Estimates, from a fitted model

Columns: ML-estimated work function [electron volts]; ML-estimated thermal conductivity κ [W/mK]
calcium erbium silicide (Ca3.82Er1.18Si4) is 2.46, 4.01
Ba0.13Sr0.87TiO3 is 4.34, 5.9
strontium silver germanide (SrAg2.12Ge1.88) is 3.86, 44.3
lanthanum potassium nitride (La0.3K0.7N6) is 4.42, 2.01
LaB6Si14Ge2 is 4.49, 20.7
aluminum gallium antimonide (Al0.98Ga0.02Sb) is 4.91, 28.3
SrCuOK is 2.45, 4.74
PrB1.761Te4.109 is 4.49, 1.39
SiSnTe4 is 5.06, 1.02
Pd6RbS8Te is 4.84, 1.81
BiHS is 4.57, 1.48
Nb3.15Ge0.85 is 4.06, 13.2
CsAl0.16Sb0.84S2 is 4.29, 0.59
cobalt selenide (Co0.92Se0.08) is 4.49, 22.5
TlCr0.72Sb0.28S2 is 4.50, 0.71
BaAgSF is 4.64, 1.30